{"compound": "U₂InC₂", "space_group": "No. 63", "method": "ML-r²SCAN", "Fermi-level spin polarization magnitude [%]": 0}
{"compound": "BiCoFeO₅", "space_group": "No. 119", "method": "ML-r2SCAN+U", "ε″(633 nm)": 4}